{"compound": "GeRb₂Se₃", "space_group": "P-1, #2", "system": "substitutional As impurity at the Se site", "method": "ML-r2SCAN+rVV10 with HSE06 band edges", "remark": "further charges may be stable", "(0/−1) defect level above the top of the valence band [eV]": 1.42}
{"compound": "C₁₅OSi₁₆", "space_group": "Pm, #6", "method": "ML-r2SCAN meta-GGA", "remark": "without LO-TO splitting", "highest Γ-point phonon frequency [cm-1]": 970}